Neural-network predictions for known or invented materials (not simulated directly).

Zn4Po3Se (P-43m), migration of the Zn vacancy, ion charge: 2, path: the easiest by ML-HSE06 on a learned potential's paths -> diffusion energy barrier 1.0 eV
PtSi2O6 (C2/c), migration of the Si vacancy, ion charge: 3, path: the easiest by ML-r2SCAN on a learned potential's paths -> diffusion energy barrier 2.2 eV
Bi4MoTeO12 (P21), Bi migration by the interstitial mechanism, charge: 2, path: the easiest by ML-r2SCAN on a learned potential's paths -> diffusion energy barrier 0.7 eV
C16H15NO3S (P-1), migration of the N vacancy, ion charge: 3, path: the easiest by ML-HSE06 on a learned potential's paths -> diffusion energy barrier 1.2 eV
Li2SrC3 (I4/mmm), migration of the Sr vacancy, ion charge: 3, path: the easiest by ML-HSE06 on a learned potential's paths -> diffusion energy barrier 1.2 eV
diarsenic pentoxide (As2O5) (P2_1/m), migration of the O vacancy, ion charge: -2, path: the easiest by ML-r2SCAN+rVV10 on a learned potential's paths -> diffusion energy barrier 1.1 eV
barium diazide (Ba(N3)2) (Fddd), migration of the Ba vacancy, ion charge: 2, path: the easiest by ML-r2SCAN on a learned potential's paths -> diffusion energy barrier 1.6 eV
MnFePt6 (P4/mmm), migration of the Pt vacancy, path: the easiest by ML-r2SCAN on a learned potential's paths -> diffusion energy barrier 1.6 eV
MoLa2O6 (Pbcn), migration of the Mo vacancy, ion charge: 2, path: the easiest by ML-r2SCAN+U on a learned potential's paths -> diffusion energy barrier 2.1 eV
InAlSb2 (I-42d), Al migration by the interstitial mechanism, charge: 3, path: the easiest by ML-HSE06 on a learned potential's paths -> diffusion energy barrier 0.8 eV
CaCO3·H2O (P31), C migration by the interstitial mechanism, charge: 1, path: the easiest by ML-r2SCAN+rVV10 on a learned potential's paths -> diffusion energy barrier 0.6 eV
ZrRhP (P-62m), migration of the Zr vacancy, path: the easiest by ML-r2SCAN on a learned potential's paths -> diffusion energy barrier 3.2 eV